Surrogate-model predictions for known or invented materials (not first-principles results):

## (1 0 0)-oriented Cs2Sn2Te3 surface (space group P2_13)
ML-r²SCAN+rVV10 results
E_vac − E_VBM: 4.00 eV

## (10-10)-oriented Na2O surface (space group P-62m)
ML-r²SCAN results
E_vac − E_VBM: 2.47 eV

## (0 0 1)-oriented KSnSbTe3 surface (space group P2_1/m)
ML-r²SCAN+rVV10 results
E_vac − E_VBM: 4.39 eV

## (1 0 -1)-oriented CaCrTeO6 surface (space group C2)
ML-r²SCAN results
E_vac − E_VBM: 6.00 eV

## (1 1 2)-oriented Li3VSe2S2 surface (space group Cmm2)
ML-r²SCAN+rVV10 results
E_vac − E_VBM: 5.52 eV

## (1 1 2)-oriented Rb4VS4 surface (space group I4_1/acd)
ML-r²SCAN results
E_vac − E_VBM: 2.07 eV

## (1 1 0)-oriented BeSrHgH2S2 surface (space group I4mm)
ML-r²SCAN results
E_vac − E_VBM: 5.59 eV

## (1 0 1)-oriented Cs2Cu2O3 surface (space group P-4)
ML-r²SCAN results
E_vac − E_VBM: 2.39 eV

## (1 0 -2)-oriented RbK2PuF6 surface (space group P2_1/c)
ML-r²SCAN+rVV10 results
E_vac − E_VBM: 2.40 eV

## (1 0 2)-oriented PF surface (space group P2_1/c)
ML-r²SCAN results
E_vac − E_VBM: 6.34 eV

## (0 0 1)-oriented ScSbO4 surface (space group Cm)
ML-r²SCAN+rVV10 results
E_vac − E_VBM: 7.05 eV

## In4SnO8 (space group C2/m), (100) surface
ML-r²SCAN results
E_vac − E_VBM: 6.83 eV